Estimated by a model fitted to DFT

| crystal | space group | case | theory | result |
|---|---|---|---|---|
| sapphire (Al2O3) | - | Y atom occupying an Al site beside Fe replacing an Al atom | ML-predicted HSE06 | binding energy (positive if they attract) (Fe_Al(+1) + Y_Al(0) → Fe_Al–Y_Al(+1)) 0.34 eV |
| Hf0.5Zr0.5O2 in hafnia's polar orthorhombic form, with Hf and Zr in alternate (001) planes | - | one In atom in place of a host Zr atom and one Ti atom in place of a host Hf atom side by side | estimated HSE06 | complex binding energy for total charge -1 0.14 eV |
| 3C-SiC | F-43m | bismuth replacing a carbon atom paired with a nickel atom at an interstitial site | ML-estimated HSE06 | complex binding energy for total charge +3 -0.33 eV |
| zinc-blende GaAs | F-43m | single Be atom replacing Ga immediately neighbouring Ge on the Ga sublattice | ML-HSE06 | binding energy of the complex formed via Be_Ga(-1) + Ge_Ga(+1) → Be_Ga–Ge_Ga(0) 0.27 eV |
| wurtzite GaN | - | Mn replacing a Ga atom beside Mn at a Ga site | ML-estimated HSE06 | energy released by the reaction Mn_Ga(-1) + Mn_Ga(0) → Mn_Ga–Mn_Ga(-1) 0.46 eV |
| diamond cubic Si | Fd-3m | F_i-Mn_i pair | ML-HSE06 | binding energy evaluated at mid-gap 0.87 eV |
| 2H-WSe2 | P63/mmc | oxygen replacing a selenium atom paired with substitutional scandium on the tungsten sublattice | estimated HSE06 | binding energy associated with O_Se(0) + Sc_W(-1) → O_Se–Sc_W(-1) 0.69 eV |
| polar orthorhombic HfO2 | - | tungsten substituting for hafnium beside a tungsten atom occupying a hafnium site | ML-HSE06 | E_B (neutral) 0.23 eV |
| alpha-CaF2 | - | Hf on Ca's site next to Si on Ca's site | surrogate HSE06 | charge-neutral pair binding energy 1.51 eV |
| beta-Ga2O3 | - | interstitial Cu paired with a vacancy left by a missing Ga atom at nearest-neighbour distance | ML-estimated HSE06 | pair binding energy at total charge -2 2.91 eV |
| zinc-blende ZnS | F-43m | nearest-neighbour pair of P on the Zn sublattice and an extra Na atom between lattice sites | surrogate HSE06 | E_B (neutral) 2.02 eV |
| monoclinic ZrO2 | - | B on the Zr sublattice and a single Ga atom replacing Zr on neighbouring sites | estimated HSE06 | binding energy in the neutral charge state 1.34 eV |
| diamond | - | complex of Sn at a site normally held by C and an interstitial Cl atom at nearest-neighbour separation | estimated HSE06 | binding energy (positive if they attract) (Fermi level at mid-gap) 0.47 eV |
| low quartz (SiO2) | - | Li_i defect directly beside the Be-on-Si substitution | ML-predicted HSE06 | binding energy of the pair in charge state 0 1.85 eV |
| cubic Sc2O3 | Ia-3 | Ca replacing a Sc atom paired with Y at a Sc site | ML-predicted HSE06 | binding energy (positive if they attract) (Fermi level at mid-gap) 0.05 eV |
| wurtzite AlN | - | Ca-on-Al substitution as a nearest neighbour of one Co atom in an interstitial position | surrogate HSE06 | energy gain upon Ca_Al(0) + Co_i(+2) → Ca_Al–Co_i(+2) 1.29 eV |
| bixbyite In2O3 | Ia-3 | nearest-neighbour pair of the H interstitial and substitutional Ga on the O site | ML-predicted HSE06 | binding energy, neutral complex from neutral partners 1.37 eV |
| B1 MgO | - | first-neighbour pair formed by substitutional Zn on the Mg site and a single Fe atom replacing Mg | ML-predicted HSE06 | binding energy of the +1 complex 0.14 eV |
| β-Si3N4 | P63/m | complex of substitutional Be on the Si sublattice and an O_i interstitial | ML-HSE06 | binding energy of the pair in charge state -1 1.26 eV |
| wurtzite ZnO | - | P_O substitutional defect and In substituting for Zn on neighbouring sites | surrogate HSE06 | fixed-charge binding energy for In_Zn(+1) + P_O(+1) → In_Zn–P_O(+2) -0.43 eV |
| ZB InP | - | F at an interstitial site and one Mg atom in place of a host In atom on neighbouring sites | ML-predicted HSE06 | binding energy (positive if they attract) (Mg_In(-1) + F_i(-1) → Mg_In–F_i(-2)) -0.13 eV |
| InGaZnO4 | P2/m | Zn at a site normally held by Ga and substitutional Ta on the Ga site on neighbouring sites, an ordered alloy | surrogate HSE06 | binding energy with the Fermi level at the conduction band's bottom 0.89 eV |
| rutile GeO2 | - | complex of Te at a site normally held by O and Mg occupying one Ge site at nearest-neighbour separation | ML-predicted HSE06 | binding energy (positive if they attract) (between neutral defects) 3.03 eV |
| CuAu-I ordered InGaAs2 | P-4m2 | one F atom in place of a host As atom immediately neighbouring one Fe atom in place of a host In atom, an ordered alloy | ML-estimated HSE06 | binding energy (positive if they attract) (F_As(+2) + Fe_In(-1) → F_As–Fe_In(+1)) 1.03 eV |
| litharge-type SnO | - | complex of Sr at a Sn site and Te replacing an O atom | ML-estimated HSE06 | binding energy for E_F pinned at mid-gap 0.08 eV |